These calculated values have been blurred a little, so none is exact

formula & space group & system & functional & remark & result \\
\hline
InGaZnO4 & P2/m & N_O-V_O complex, an ordered alloy & approximate HSE06 & N_O–v_O(+6) may not be converged; the host may rearrange around N_O–v_O(+4); N_O–v_O(+4) may not be converged & +6/+4 thermodynamic level (from VBM) 0 eV \\
h-BN & P63/mmc & complex of a single B vacancy and a single N atom replacing B at nearest-neighbour separation & approximate HSE06 & N_B–v_B(+2) may not be converged & +2/+1 thermodynamic level (from VBM) 0.9 eV \\